Learned estimates of DFT results (not simulated directly):

Task: estimate the ML-r2SCAN+rVV10 result for C₂H₄N₂O₄ in P1̄, triclinic.
Answer: formation energy per atom -0.5 eV/atom

Task: estimate the ML-HSE06 result for NiGa2O4 in Cm.
Answer: predicted band gap 3.0 eV

Task: estimate the ML-HSE06 result for Li2CuOs2O7 in I4/mmm.
Answer: predicted band gap 1.2 eV

Q: What does ML-r2SCAN+rVV10 give for amorphous Ca64Ti36 oxide (remark: a learned potential made the glass)?
A: The per-atom formation energy is -3.3 eV/atom.

Task: estimate the ML-r2SCAN+rVV10 result for CoSn₃F₃ in R3m, rhombohedral.
Answer: formation energy per atom -1.5 eV/atom

Task: estimate the ML-r2SCAN result for a-SiBOxNy (Si:B = 84:16, O:N = 42:58) (remark: a learned potential made the glass).
Answer: static dielectric constant 6.2

Q: What does ML-r2SCAN give for a-Ti₀.₇₃Si₀.₂₇O₂ (remark: a learned potential made the glass)?
A: The static dielectric constant is 17.

Task: estimate the ML-r2SCAN result for the (001) surface of Sc3Au2Ga4 in C2/m.
Answer: workfunction 4.1 eV

Task: estimate the ML-r2SCAN result for Mg₂Sc₃Pd in Cmmm, orthorhombic.
Answer: shear modulus of elasticity 29 GPa

Task: estimate the ML-r2SCAN+rVV10 result for VO(AsO₄) in C2/m, monoclinic.
Answer: conduction-band effective mass 4 m_0

Task: estimate the ML model of a dielectric-dependent hybrid + spin-orbit coupling result for β-Al₁.₅In₀.₂₅Ga₀.₂₅O₃/β-Ga₀.₇₅Al₁.₂₅O₃ on a (001) β-Lu₂O₃ substrate (remark: this method failed a lab check).
Answer: Ec(second layer) - Ec(first layer) 0.2 eV

Q: What does ML-r2SCAN give for YCa₁₂ in I4/m, tetragonal?
A: The plasma energy ħω_p is 2.8 eV.

Q: What does ML-r2SCAN give for the ReSi/ZnO (0001̄) interface?
A: The interface energy E_int is -1.0 J/m^2.

Q: What does ML-BEEF-vdW, on RPBE's structures give for the (2-1-12) surface of La2H4S in P312?
A: The ΔE_ads of N* (DFT, BEEF-vdW) is 0.4 eV.

Task: estimate the ML-r2SCAN+rVV10 result for Mn₈O₁₃ in R3̄, rhombohedral.
Answer: predicted band gap 0.2 eV

Q: What does ML-r2SCAN+rVV10 give for the InSe₂Br homobilayer (remark: this method failed a lab check)?
A: The work of adhesion is 0.25 J/m^2.

Q: What does ML-r2SCAN+rVV10 give for B-terminated aluminium diboride-structured ScB₂ (0001) covered by Al (001) (remark: this method failed a lab check)?
A: The interfacial work of separation is 4.0 J/m^2.

Q: What does ML-r2SCAN+rVV10 give for C₈H₅BrN₂S in P1̄, triclinic?
A: The mh is 6 m_0.

Task: estimate the ML-r2SCAN+rVV10 result for the GeH₄ homobilayer (remark: this method failed a lab check).
Answer: work of adhesion 0.16 J/m^2

Task: estimate the ML-r2SCAN result for RbLi₂TiS₄ in Ama2, orthorhombic.
Answer: Tr(κL)/3 of the isotopically pure material at 300 K (BTE, r2SCAN functional) 0.8 W/mK

Task: estimate the ML-r2SCAN+U+rVV10 result for Ni₂HfO₄ in P4̄m2, tetragonal.
Answer: bulk modulus 176 GPa

Task: estimate the ML-r2SCAN result for the (0001) surface of Sr12RhAu6 in R-3.
Answer: workfunction 2.6 eV

Task: estimate the ML-r2SCAN result for a dilute S solute in Pd in Fm-3m.
Answer: E_sol relative to the pure solute element 0.3 eV

Task: estimate the ML-r2SCAN result for Li₃Cd₂SbO₆ in Fddd, orthorhombic.
Answer: conduction-band effective mass 0.4 m_0

Q: What does ML-HSE06 give for AsCu₆Ge₂ in P4/mmm, tetragonal?
A: The predicted band gap is 0.0 eV.

Task: estimate the ML-r2SCAN result for Al2HfO5 in P2/m.
Answer: predicted band gap 4.4 eV

Q: What does ML-r2SCAN+rVV10 give for cubic ScAl₃ (100)/cubic AlAs (110) (remark: this method failed a lab check)?
A: The interfacial work of separation is 1.3 J/m^2.

Q: What does ML-r2SCAN give for the Li–B antisite pair in Li₆B₄O₉ in Ibam, orthorhombic (charge: 0)?
A: The close anti-site pair energy is 2.2 eV.

Q: What does ML-r2SCAN give for the C₄₉-TiSi₂/AlAs (001) interface?
A: The interface energy E_int is 1.0 J/m^2.

Task: estimate the ML-r2SCAN result for Li₄NpO₅ in I4/m, tetragonal.
Answer: formation energy per atom -2.6 eV/atom

Q: What does ML-PBEsol give for the MoFe₃Sb₆Si₂ (110) surface in P4/nmm, tetragonal?
A: The workfunction is 4.6 eV.

Q: What does ML-r2SCAN give for a-SiScOxNy (Si:Sc = 84:16, O:N = 95:5) (remark: a learned potential made the glass)?
A: The ΔE_form is -2.9 eV/atom.